Properties predicted by machine learning for materials that may not exist:

Formula  Symmetry  Case  Method  Remark  Result
AlRh<sub>2</sub>Mg<sub>4</sub>Si  P-6m2  -  ML-r2SCAN  -  free-carrier plasma frequency 5.35 eV
Be6RhAs2Br3  C2/m  -  ML-HSE06  -  estimated energy band gap 1.71 eV
non-crystalline Ga<sub>27</sub>Sb<sub>10</sub>Se<sub>63</sub> (at.%)  -  -  ML-HSE06  a learned potential made the glass  estimated band gap excluding tail states 2.20 eV
ZnTe  F-43m  antisite tellurium on the zinc sublattice (TeZn)  ML-HSE06  further charges may be stable  charge-state transition level (0/+) referenced to the VBM 0.58 eV
Tm3Ti2Te3S7  Pm  -  ML-r2SCAN+rVV10  -  shear modulus of elasticity 24.5 GPa
MgS0.9375Te0.0625/Ge on GaAs(001)  -  -  ML-HSE06+SOC  this method failed a lab check  CBO (Ge relative to MgS<sub>0.9375</sub>Te<sub>0.0625</sub>) -0.43 eV
InY<sub>3</sub>S<sub>6</sub>  Pnnm  -  ML-HSE06  -  estimated energy band gap 1.82 eV
Zn<sub>2</sub>MnTa<sub>3</sub>C  R3m  -  ML-PBEsol  -  estimated energy band gap 0.00 eV
a-Hf<sub>0.7</sub>Be<sub>0.3</sub>O<sub>1.7</sub>–4H-SiC interface  -  -  ML-r2SCAN with hybrid band edges  a learned potential made the glass; this method failed a lab check  CBO (Hf<sub>0.7</sub>Be<sub>0.3</sub>O<sub>1.7</sub> relative to 4H-SiC) 1.06 eV
Ti2RhZn  F-43m  neutral Zn vacancy, Zn-rich  ML-r2SCAN  -  formation enthalpy 1.12 eV
non-crystalline Si<sub>0.63</sub>Al<sub>0.37</sub>O<sub>1.631</sub>N<sub>0.123</sub>  -  -  an ML model of a learned potential  -  ρ 2.46 g/cm³
ErSb on an AlN (000-1) substrate  -  -  ML-r2SCAN with HSE06 band edges  this method failed a lab check; 4f levels left out  electron injection barrier 2.34 eV